Output of a DFT surrogate for known or invented materials (not first-principles results).

At the ML-r2SCAN level, a dilute Cr solute in Ir [Fm-3m] shows a heat of solution from its element of -0.88 eV.